Rough figures, taken from calculations and perturbed at random.

For the MgAl2S4/HfNI vdW heterojunction, the conduction band offset (top layer relative to the bottom layer) at the approximate r2SCAN+rVV10 with HSE06 band edges level of theory is 0.6 eV.
Approximate r²SCAN predicts the diffusion activation energy Q for vacancy-mediated platinum diffusion on the copper sublattice in Cu (Fm-3m, fcc) to be about 2.35 eV.
With the approximate r2SCAN+rVV10 with HSE06 band edges functional, the valence band offset (bottom layer relative to the top layer) for the WSeTe/WSSe vdW heterojunction (remark: this method failed a lab check: barrier for holes) works out to -0.72 eV.
Approximate r²SCAN relative energy when substituting for Ge in the first Si0.5Ge0.5 atomic layer (main interface site = 0) for P_Ge or P_Si at the Si0.5Ge0.5/Ge(001) heterointerface (areal density 1.55 × 10¹⁴ cm⁻²) (remark: the alloy is an ordered stand-in): about 0.08 eV.
The interfacial segregation energy relative to bulk In0.5Ga0.5P for Sn in place of Al, Ga or In at the interface of In0.5Al0.5P on In0.5Ga0.5P(001) (1.55×10¹⁴ per cm²), according to approximate r²SCAN, is about 0.1 eV.
Approximate HSE puts the complex binding energy for neutral defects (positive if bound) for the (Zr_Hf–Nb_Hf) defect complex in monoclinic HfO2 (P2_1/c) at -0.02 eV.
Checked the approximate r2SCAN+rVV10 with HSE06 band edges valence band offset (bottom layer relative to the top layer) for the SnSe2/HfSe3 vdW heterojunction (remark: this method failed a lab check: barrier for holes) and got 0.70 eV.
In the approximate HSE description of P on Si's site next to Zr on Si's site in α-quartz SiO2 (P3221), the complex binding energy for neutral defects (positive if bound) is 0.6 eV.
Within approximate HSE, the complex binding energy for neutral defects (positive if bound) for the (V_O–N_O) defect complex in θ-Al2O3 comes to 0.90 eV.
With the approximate HSE functional, the (4+/2+) CTL below the CBM for the (Mg_Hf–C_O) defect complex in ZrHfO4 (Pc, modeled as an ordered alloy) (remark: the host may rearrange around C_O–Mg_Hf(+4); C_O–Mg_Hf(+4) may not be converged) works out to 3.23 eV.
Based on approximate HSE, the site-energy difference ΔE (In0.25Ga0.75As interior − GaAs interior) for Ge in place of Ga or In at the interface of In0.25Ga0.75As on GaAs(001) (1.56×10¹⁴ per cm²) is estimated at -0.12 eV.
For reference, the approximate r2SCAN+rVV10 with HSE06 band edges valence band offset (film relative to the substrate) for tetragonal PbTiO3(100) on Bi2In4S9(100) is 0.0 eV.
